Estimates, from a fitted model

# ML-estimated hardness [GPa]; ML-estimated average volume per atom [Å³]; ML-estimated Debye θ [kelvins]; ML-estimated thermal conductivity κ [W/(cm K)]; ML-estimated temperature of fusion [K]
VNi1.7Ge0.3Fe, 5.8 11.88 420 0.068 1427
Lu2Al2C3, 11 13.33 502 0.092 2339
TbSiTe3, 1.9 31.5 171 0.0109 1289
TmVB4, 22 9.76 792 0.149 2574
PbPd, 1.9 20.9 168 0.316 965
AgGaHg2S4, 1.4 23.2 192 0.0063 1141
Ca11NbW3N15, 7.4 15.14 418 0.0347 1924
TaMoC2, 19 10.67 622 0.291 2840
Ru0.026Pd0.7824Ni0.006AsRh0.1956Pt0.006, 5.5 16.37 262 0.068 1123
Gd3Rh5 (P6/mmm, No. 191), 4.1 18.28 234 0.152 1707
YGa3SiPd7Rh3, 6.2 14.94 285 0.137 1484
Zr7Eu10, 0.9 34.4 156 0.0295 1079
MnCoNiPd, 2.3 12.88 355 0.62 1524
CsC, 1.1 34.1 123 0.0155 853
MgGe3, 3.5 20.0 315 0.167 736
LaSbIr, 4.7 23.7 226 0.0400 1897